We used a machine-learned model to estimate what the named method would give for every value below; these are not calculations or measurements. Some random noise has been added.

[estimated hybrid DFT (HSE06)] The E_b for neutral defects (isolated defects minus complex) for interstitial Ag next to interstitial H in wurtzite GaN (P63mc) is 1.9 eV.
Evaluating the binding energy (neutral pair from neutral constituents, energy cost of separating the pair) for the Be–Ta complex (Be_Ga–Ta_i) in 3C-gallium phosphide with estimated hybrid DFT (HSE06) gives 2.40 eV.
The estimated hybrid DFT (HSE06) prediction for the pairing energy (energy cost of separating the pair) for neutral defects of interstitial Ni next to interstitial Pt in zinc-blende ZnSe (F-43m) is about 1.28 eV.
The Eb for neutral defects (positive = bound) obtained with estimated hybrid DFT (HSE06) for interstitial Co next to interstitial Cr in anatase TiO2 (I41/amd) is about 0.6 eV.
Question: For Na on La's site next to Se on O's site in rhombohedral LaAlO3 (R-3c), what is the binding energy (positive if they attract) (between neutral defects) in estimated hybrid DFT (HSE06)? Answer: 1.48 eV.
The pairing energy (positive = bound) for neutral defects for a sulfur substitutional on oxygen neighboring a molybdenum substitutional on yttrium (S_O–Mo_Y) in C-type Y2O3, according to estimated hybrid DFT (HSE06), is 1.13 eV.
Evaluating the neutral complex binding energy for the first-neighbour pair formed by a single Ru adatom and the Cu adatom in 1L WSe₂ with estimated hybrid DFT (HSE06) gives about 2.5 eV.
Evaluating the binding energy (neutral pair relative to its separate neutral parts, positive if bound) for 1L MoS₂ in which a vacancy left by a missing S atom has captured an adsorbed Hf atom with estimated hybrid DFT (HSE06) gives about 2.73 eV.
The binding energy (positive if they attract) (between neutral defects) obtained with estimated hybrid DFT (HSE06) for interstitial Li next to interstitial Zr in tetragonal SrTiO3 (I4/mcm) is 0.1 eV.
The table lists the estimated hybrid DFT (HSE06) complex binding energy (neutral defects, positive means attraction) for interstitial H next to interstitial Li in cubic Y2O3 (Ia-3) as about 1.3 eV.
The value we adopt for the estimated hybrid DFT (HSE06) binding energy for neutral defects (positive if bound) of a defect pair of an interstitial tantalum atom and an antimony-on-oxygen substitution in theta-alumina is about 4.5 eV.
The estimated hybrid DFT (HSE06) value of the binding energy (neutral pair from neutral constituents, isolated defects minus complex) for an Al-for-Sc substitution paired with an interstitial Cl atom in C-type scandium oxide is 1.3 eV.
Turning to the Al_{Ge}-Ag_{Ge} associate in tetragonal GeO2, the estimated hybrid DFT (HSE06) binding energy (positive if they attract) (between neutral defects) amounts to about 0.21 eV.
Method: estimated hybrid DFT (HSE06); property: Eb (> 0 is attractive) for neutral pair from neutral constituents; structure: Re on Cd's site next to interstitial Na in zinc-blende CdTe (F-43m); value: about 0.22 eV.
For the E<sub>bind</sub> (energy cost of separating the pair) for neutral pair from neutral constituents of the complex formed by P substituting for As and interstitial Ti in CuAu-type InGaAs<sub>2</sub> (modeled as an ordered alloy), estimated hybrid DFT (HSE06) yields 0.5 eV.
Estimated binding energy (neutral pair from neutral constituents, energy cost of separating the pair) for a H–Sr defect pair (HC–SrSi) in zincblende SiC (estimated hybrid DFT (HSE06)): 3.5 eV.
Next is Re on Ga's site next to interstitial Mn in CuAu-I ordered InGaAs2 (P-4m2, an ordered alloy), where estimated hybrid DFT (HSE06) puts the binding energy E$_{b}$ (positive if bound) for neutral pair from neutral constituents at 1.7 eV.
The E_b (> 0 is attractive) for neutral pair from neutral constituents that estimated hybrid DFT (HSE06) assigns to interstitial Hf next to interstitial Mo in bixbyite In2O3 (Ia-3) is -0.2 eV.
